Predictions of a model fitted to DFT for known or invented materials (not simulated directly):

ML-r2SCAN+rVV10 with HSE06 band edges run on LiF(100) (Fm-3m)/LiTa3O8(110) (C2/c) stack finished: valence band offset ΔEv (positive if lower in LiTa3O8) = -1.45 eV
ML-HSE06 run on Be8Co2MgSi [I-42d] finished: predicted VBM–CBM gap = 0.16 eV
ML-r2SCAN run on InGaAs2(001)–FeSn interface finished: γ_int = 1.22 J/m²
ML-r2SCAN run on Gd2TeSe2 [Immm] finished: high-frequency dielectric constant ε∞ (r2SCAN) = 6.88
ML-r2SCAN run on FrBa3Sr4Ir4Ru4O24 [P-43m], neutral O vacancy, O-rich finished: E_f = 3.00 eV
ML-r2SCAN with HSE06's shift run on amorphous Al–Zr–O–N (36.5 at.% Al, 6.4 at.% Zr, 36 at.% O and 21.1 at.% N) (remark: a learned potential made the glass; this method failed a lab check) finished: predicted optical gap E_opt from Tauc extrapolation = 4.06 eV
ML-r2SCAN run on (10-10) Ta3SnSe6 surface [P6322] finished: work function φ = 4.44 eV
ML-r2SCAN+rVV10 with HSE06 band edges run on BP(110) (F-43m)/BaSrTi2O6(100) (I4mm) [perovskite (110)] stack finished: valence band offset ΔEv (positive if lower in BaSrTi2O6) = 2.70 eV
ML-r2SCAN with HSE06's shift run on amorphous InGeAs (atomic ratio In:Ge:As = 27:23:50) (remark: a learned potential made the glass; this method failed a lab check) finished: predicted optical gap E_opt from Tauc extrapolation = 0.65 eV
ML-r2SCAN run on YGe on InAs(110) finished: γ_int = -0.36 J/m²
ML-r2SCAN+rVV10 with HSE06 band edges run on Te(10-10) (P3121)/Ge2As2Te5(0001) (P-3m1) stack finished: valence band offset ΔEv (positive if lower in Ge2As2Te5) = 0.09 eV
ML-HSE06 + spin-orbit coupling run on In0.1875Ga0.8125P/InP on GaAs(110) (remark: this method failed a lab check) finished: valence band offset ΔEv (positive if lower in InP) = -0.18 eV
ML-r2SCAN+rVV10 run on amorphous Al22.8La17.2O60 (remark: a learned potential made the glass) finished: ρ = 4.74 g/cc
ML-r2SCAN run on Zn7Mn17O24 [Pm] finished: modulus of rigidity (G) = 35.6 GPa
ML-r2SCAN+rVV10 run on amorphous Zn38Ga27Se24Al11 oxide (remark: a learned potential made the glass) finished: ρ = 4.82 g/cc
ML-r2SCAN run on Ag (silver) [P63/mmc], dilute limit of Mo doping finished: solution energy referenced to the solute's elemental chemical potential = 2.62 eV